Sn0.98Ga0.02Te displays an ML-estimated volume modulus of 34.4 GPa.
NbAlMoC datasheet
ML-estimated bulk modulus B (typ.): 177 gigapascals
ML-estimated volume modulus of KCaF3 is 59 gigapascals at RT.
> what's the room-temperature ML-estimated bulk modulus of TiV2?
150 gigapascals